At the ML-r²SCAN level, rhombohedral Sc2(CN2)3 (10-11) (R-3c) shows an estimated gap at face of 2.74 eV.
According to ML-r²SCAN, cubic Au2TaIn (Fm-3m) has a vibrational free energy (298 K) of -69 meV/atom.